Properties predicted by machine learning for possibly hypothetical materials (not simulated directly)

Cs6TlGaSn4 in P-1
functional: ML-r2SCAN
isotropic average of the lattice thermal conductivity tensor at room temperature without isotopic disorder (phonon Boltzmann equation, r2SCAN meta-GGA): 0.24 W m⁻¹ K⁻¹

Au3Cu3Cs2S4 in Imm2
functional: ML-r²SCAN+rVV10
effective mass (holes): 1.1 m_e

MgBaS2 in Fdd2, (132) surface, from the bulk band edges
functional: ML-HSE06
ionization potential (IP): 5.6 eV

Sn4CrSc in P2_1/c, (001) surface
functional: ML-r²SCAN+U
surface energy σ: 0.8 J m-2

CoLa4Ge2 in P2_1/m, Co_Ge–Ge_Co double antisite, charge: 0
functional: ML-r2SCAN
antisite pair formation energy (nearby sites): 1.1 eV

Mn9Sn6N20 in P42/n
functional: ML-r2SCAN
remark: without LO-TO splitting
maximum zone-center phonon frequency (no LO-TO splitting): 832 cm⁻¹

Pt15Mn4Ta in P4/mmm, (102) surface
functional: an ML model of the study of adsorption in HSE06 (starting from r²SCAN's structures)
H adsorption energy (HSE06): -0.7 eV

ScP5O14 in Pnma, (101) surface, from the bulk band edges
functional: ML-HSE06
ionization potential (IP): 9.9 eV

ScZrRe2 in Fm-3m, (110) surface
functional: ML-r2SCAN
work function Φ: 4.1 eV

Ba2YNbO6 in Pn-3
functional: ML-r2SCAN
effective mass (holes): 2.8 m_e

HfH2/InGaP2(001) interface
functional: ML-r²SCAN with HSE06 band edges
remark: this method failed a lab check
Ec − EF at the interface: 0.7 eV

Ge0.78125Si0.21875/Si heterojunction, strained to Ge (110)
functional: ML-HSE06 + spin-orbit coupling
remark: this method failed a lab check
conduction-band offset (Si minus Si0.21875Ge0.78125): -0.4 eV

GeInOx glass (Ge:In = 50:50)
functional: ML-r²SCAN+rVV10
remark: a learned potential made the glass
E-modulus: 90 GPa

InGeSiP in Pmc21
functional: ML-HSE06+D3
predicted VBM–CBM gap: 1.3 eV

Sn3InAs in Pmn2_1
functional: ML-r²SCAN+rVV10
heat of formation: -0.1 eV/atom

TiBGeOx glass (Ti:B:Ge = 65:22:13)
functional: ML-r²SCAN+rVV10
remark: a learned potential made the glass
material density: 3.6 g/cm3

Ge–As–Se–S glass (13 at.% Ge, 19 at.% As, 31 at.% Se and 37 at.% S)
functional: ML-HSE06
remark: a learned potential made the glass
predicted Eg (without band tails): 2.6 eV

Mn2FePbO6 in P1
functional: ML-r²SCAN+U
effective mass (holes): 1.5 m_e

Gd2OC2N4 in C2/c
functional: ML-r2SCAN
remark: without LO-TO splitting
maximum zone-center phonon frequency (no LO-TO splitting): 2140 cm⁻¹

Ca-Si-Al-O-N glass (cation ratio Ca:Si:Al = 48:42:10, N/(N+O) = 0.35)
functional: ML-r2SCAN
remark: a learned potential made the glass
predicted energy gap including band tails: 3.1 eV

SiTaTiOx glass (Si:Ta:Ti = 54:27:19)
functional: ML-r2SCAN
remark: a learned potential made the glass
energy of formation: -2.9 eV/atom

MoN/Si(111) interface
functional: ML-r2SCAN
interface energy E_int: -3.1 J m-2

Al–Si glass (5 at.% Al and 95 at.% Si, ρ = 2.383 g/cm³)
functional: ML-r2SCAN
remark: a learned potential made the glass
static relative permittivity: 17

HfP2Se6 in Fdd2
functional: ML-r²SCAN+rVV10
heat of formation: -0.6 eV/atom

PdTc3CrZn2N3 in Immm
functional: ML-r2SCAN
modulus of rigidity (G): 103 GPa

Sn2Au3Na3 in R-3m
functional: ML-HSE06 with spin-orbit coupling
predicted VBM–CBM gap: 0.0 eV

amorphous N58Hf42 oxide
functional: ML-r²SCAN with HSE06's shift
remark: a learned potential made the glass; this method failed a lab check
predicted Tauc-plot optical bandgap: 4.3 eV

Al15Mg2Sr2 in R-3m, (01-18) surface
functional: ML-r2SCAN
surface energy σ: 0.8 J m-2

amorphous La80Lu20 oxide
functional: ML-r²SCAN+rVV10
remark: a learned potential made the glass
material density: 6.7 g/cm3

Ni2La3 in R-3, (10-10) surface
functional: ML-LDA
work function Φ: 2.9 eV

TaSe2Br2 in bilayer form
functional: ML-r²SCAN+rVV10
remark: this method failed a lab check
W_sep: 0.23 J m-2

SrAgCrF6 in P21/c
functional: ML-r²SCAN+U
remark: without LO-TO splitting
maximum zone-center phonon frequency (no LO-TO splitting): 572 cm⁻¹